ErSb contact on 6H-SiC(000-1)
functional: ML-r2SCAN with HSE06 band edges
remark: this method failed a lab check; 4f levels left out
hole barrier: 0.85 eV

Ti3AlC2 contact on Si(001)
functional: ML-r2SCAN with HSE06 band edges
remark: this method failed a lab check
hole barrier: 0.81 eV

CaGe contact on ZnSe(001)
functional: ML-r2SCAN with HSE06 band edges
remark: this method failed a lab check
hole barrier: 1.99 eV

NiZn contact on Si(001), with S segregated at the interface
functional: ML-r2SCAN with HSE06 band edges
remark: this method failed a lab check
hole barrier: 0.71 eV

Hf2Cu on β-Ga2O3(-201)
functional: ML-r2SCAN with HSE06 band edges
remark: this method failed a lab check
hole barrier: 4.51 eV

V3Rh contact on Si(110)
functional: ML-r2SCAN with HSE06 band edges
remark: this method failed a lab check
hole barrier: 0.58 eV

ZrPd3 contact on c-BN(110)
functional: ML-r2SCAN with HSE06 band edges
remark: this method failed a lab check
hole barrier: 2.99 eV

VCoSi contact on SiGe(110)
functional: ML-r2SCAN with HSE06 band edges
remark: this method failed a lab check
hole barrier: 0.36 eV

Hf2Cu on 4H-SiC(0001)
functional: ML-r2SCAN with HSE06 band edges
remark: this method failed a lab check
hole barrier: 2.07 eV

V2B3 contact on ZnSe(001)
functional: ML-r2SCAN with HSE06 band edges
remark: this method failed a lab check
hole barrier: 1.17 eV

VFe contact on ZnO(10-10)
functional: ML-r2SCAN with HSE06 band edges
remark: this method failed a lab check
hole barrier: 2.65 eV

CaAl2 contact on GaN(10-10)
functional: ML-r2SCAN with HSE06 band edges
remark: this method failed a lab check
hole barrier: 2.38 eV

LaB6 contact on GaN(10-10)
functional: ML-r2SCAN with HSE06 band edges
remark: this method failed a lab check
hole barrier: 2.36 eV

TiZn2 contact on Si(110)
functional: ML-r2SCAN with HSE06 band edges
remark: this method failed a lab check
hole barrier: 0.78 eV

NbCo2 contact on Ge(001)
functional: ML-r2SCAN with HSE06 band edges
remark: this method failed a lab check
hole barrier: 0.12 eV

Hf5Ga3 contact on AlN(000-1)
functional: ML-r2SCAN with HSE06 band edges
remark: this method failed a lab check
hole barrier: 3.59 eV

Nb3Pt contact on GaP(001)
functional: ML-r2SCAN with HSE06 band edges
remark: this method failed a lab check
hole barrier: 1.18 eV

ZrGe on ZnSe(001)
functional: ML-r2SCAN with HSE06 band edges
remark: this method failed a lab check
hole barrier: 1.38 eV

MgB2 contact on GaAs(110)
functional: ML-r2SCAN with HSE06 band edges
remark: this method failed a lab check
hole barrier: 0.68 eV

Sc5Si3 contact on O-terminated diamond(001)
functional: ML-r2SCAN with HSE06 band edges
remark: this method failed a lab check
hole barrier: 2.02 eV

YZn contact on H-terminated diamond(110)
functional: ML-r2SCAN with HSE06 band edges
remark: this method failed a lab check
hole barrier: 0.99 eV

ScH2 on AlP(110)
functional: ML-r2SCAN with HSE06 band edges
remark: this method failed a lab check
hole barrier: 1.76 eV

MgB2 contact on AlSb(001)
functional: ML-r2SCAN with HSE06 band edges
remark: this method failed a lab check
hole barrier: 0.72 eV

MgIr2 contact on Si(110), with Ba segregated at the interface
functional: ML-r2SCAN with HSE06 band edges
remark: this method failed a lab check
hole barrier: 0.56 eV